Estimates, from a fitted model

Each compound, then its ML-estimated index of refraction
TiYNaO4, 2.0
Ba0.01Sr0.99N2O6, 1.6
Fe2YClO4, 2.2
Ga2BeO4, 1.9